formula & space group & case & theory & surface energy [J/m2] \\
\hline
CaAlSiF(103) surface & P4/nmm & - & ML-r2SCAN meta-GGA & 0.7 \\
Hf2Mo2C3 & C2/m & (001) surface & ML-r2SCAN meta-GGA & 2.3 \\
Mg7F16(11-23) surface & R-3 & - & ML-r2SCAN+U & 0.7 \\
Na3AlI2 & Cmcm & (010) surface & ML-r2SCAN meta-GGA & 0.1 \\
Cu3AuCdAlAs3(011) surface & C222_1 & - & ML-r2SCAN meta-GGA & 0.6 \\
La4Ni9Sb8As2 & P-4m2 & (201) surface & ML-r2SCAN meta-GGA & 0.9 \\
Y3Co10Cu4Pt8 & Cmmm & (111) surface & ML-r2SCAN meta-GGA & 1.9 \\
Mg2SnTe4(121) surface & Pnma & - & ML-r2SCAN meta-GGA & 0.3 \\
Sr6PbO8(100) surface & Fm-3m & - & ML-r2SCAN meta-GGA & 0.6 \\
CuSi(0001) surface & P-3m1 & - & ML-rev-vdW-DF2 & 0.9 \\
ZrVAl(110) surface & Imma & - & ML-r2SCAN meta-GGA & 2.0 \\
ZnNiO5 & Amm2 & (231) surface & ML-r2SCAN meta-GGA & 0.5 \\
CaAg2Au(11-1) surface & P2_1/c & - & ML-r2SCAN meta-GGA & 0.8 \\
Heusler Ni2MnIn(110) surface & - & - & ML-r2SCAN meta-GGA & 1.5 \\
MgZn3Sb3(0001) surface & R-3 & - & ML-r2SCAN+rVV10 & 0.4 \\
Co2Rh5Ir3(40-1) surface & C2/m & - & ML-r2SCAN meta-GGA & 2.5 \\